Ca₃Ga₂Ge₄O₁₄ (space group P321, No. 150) by ML-r2SCAN (remark: without LO-TO splitting) => top zone-centre optical mode 858 cm^-1
Rb₂Fe(H₂P₂O₇)₂·2H₂O (space group P1̄, No. 2) by ML-r²SCAN+U (remark: without LO-TO splitting) => top zone-centre optical mode 3279 cm^-1
Li6MgTe4 (space group Fd-3m) by ML-r2SCAN (remark: without LO-TO splitting) => top zone-centre optical mode 369 cm^-1
SrBr₂ (space group P4₂/mcm, No. 132) by ML-r²SCAN+rVV10 (remark: without LO-TO splitting) => top zone-centre optical mode 153 cm^-1